Approximate values: calculated results with some random noise added.

The approximate HSE06 metastable transition level above valence band (0/-1) for a H–Zr defect pair ($\mathrm{H_{i}}$–$\mathrm{Zr_{Sc}}$) in bixbyite scandium(III) oxide is about 5.4 eV.
Going by approximate r²SCAN, the metastable transition level above valence band (-1/-2) for B on C's site next to interstitial H in 4H-SiC (P63mc) should be about 2.27 eV.
For an Y–C defect pair ($\mathrm{Y_{Al}}$–$\mathrm{C_{O}}$) in corundum (aluminium oxide) (remark: C_O–Y_Al(+6) may not be converged; the host may rearrange around C_O–Y_Al(+6)), the metastable transition level above valence band (+6/+5) expected from approximate HSE06 is 1.41 eV.
The approximate HSE06 value of the metastable transition level above valence band (+1/0) for a H–Ge defect pair ($\mathrm{H_{i}}$–$\mathrm{Ge_{Al}}$) in alpha-aluminium oxide (R$\bar{3}$c) is about 3.3 eV.
In this work, the metastable transition level above valence band (-2/-3) for In vacancy in bixbyite In2O3 (Ia-3) at the approximate PBE0 level is 2.1 eV.
Our approximate HSE06 estimate of the metastable transition level above valence band (-1/-2) for the O self-interstitial in cubic yttrium(III) oxide (Ia$\bar{3}$) is 1.87 eV.
The approximate r²SCAN metastable transition level above valence band (-1/-2) for a Ti–Sr defect pair ($\mathrm{Ti_{Hf}}$–$\mathrm{Sr_{Hf}}$) in hafnium zirconate (Pc, an ordered alloy) is 0.7 eV.
According to approximate HSE06, the metastable transition level above valence band (0/-1) for a Si–S defect pair ($\mathrm{Si_{Hf}}$–$\mathrm{S_{O}}$) in m-hafnium dioxide (remark: a level of S_O–Si_Hf may be missing) equals 5.57 eV.
Density functional theory with approximate HSE06 puts the metastable transition level above valence band (+2/+1) for a Si–Al defect pair ($\mathrm{Si_{N}}$–$\mathrm{Al_{Si}}$) in β-trisilicon tetranitride at about 2.48 eV.
For C on Al's site next to a vacancy of O in alpha-Al2O3 (R-3c) (remark: C_Al–v_O can rearrange into a lower defect), the metastable transition level above valence band (+2/+1) at the approximate r²SCAN level of theory is 1.73 eV.
The short answer is that the approximate r²SCAN metastable transition level above valence band (+2/+1) for a H–H defect pair ($\mathrm{H_{i}}$–$\mathrm{H_{i}}$) in zircon-type hafnium(IV) silicate is about 4.84 eV.
As for a Si–Al defect pair ($\mathrm{Si_{Y}}$–$\mathrm{Al_{Y}}$) in cubic yttrium(III) oxide (Ia$\bar{3}$), the metastable transition level above valence band (0/-1) with approximate r²SCAN comes out at 4.18 eV.
The approximate r²SCAN value of the metastable transition level above valence band (-1/-2) for a vacancy–Li defect pair ($\mathrm{V_{Ga}}$–$\mathrm{Li_{Zn}}$) in indium gallium zinc oxide (P2/m, an ordered alloy) (remark: the host may rearrange around Li_Zn–v_Ga(-1); Li_Zn–v_Ga can rearrange into a lower defect) is 0.9 eV.
At the approximate PBE0 level, the metastable transition level above valence band (+1/0) for a C-on-O substitution in baddeleyite (zirconium oxide) is 3.4 eV.
The entry for a Si–Ge defect pair ($\mathrm{Si_{i}}$–$\mathrm{Ge_{Si}}$) in diamond cubic elemental silicon records the approximate r²SCAN metastable transition level above valence band (+1/0) as about 0.5 eV.
Within approximate HSE06, the metastable transition level above valence band (-1/-2) for an O–Mg defect pair ($\mathrm{O_{i}}$–$\mathrm{Mg_{Zn}}$) in indium gallium zinc oxide (P2/m, an ordered alloy) comes to about 2.6 eV.
Estimated metastable transition level above valence band (0/-1) for a H–Li defect pair ($\mathrm{H_{i}}$–$\mathrm{Li_{Mg}}$) in rock-salt magnesium monoxide (approximate HSE06): about 6.58 eV.
